Values estimated by a neural network for materials that may not exist.

ML-DFT (r2SCAN) run on C1 Ho3 In1 in Pm-3m finished: Young's modulus E = 172 GPa